Neural-network predictions for real and hypothetical materials (not calculations).

formula  symmetry  case  functional  remark  result
Ba2VS3F2  Pnma  -  ML-r²SCAN  -  m_e* 12.0 m₀
Ni3AsTe3  I-4m2, No. 119  (101) surface  ML-r2SCAN+rVV10  -  WF 4.82 eV
ThTa12Al2Cu5Si2  P63/mmc  -  ML-r²SCAN  -  plasma frequency 2.41 eV
Al(111) on V(111)  -  -  ML-r2SCAN+rVV10  this method failed a lab check  W_sep 4.04 J/m2
ScGa2/CdSe(0001) interface  -  -  ML-r²SCAN  -  interfacial energy σ -0.35 J/m2
Ge3As2O9  P63/m, No. 176  -  ML-r²SCAN  -  m_e* 0.98 m₀
YB12/ZnO(0001) interface  -  -  ML-r²SCAN  -  interfacial energy σ -2.03 J/m2
R-3m KHoS2(10-14) on P63/mmc InGaO3(11-20)  -  -  ML-r2SCAN+rVV10 with HSE06 band edges  4f levels left out  valence band offset ΔE_v (positive if lower in InGaO3) 1.60 eV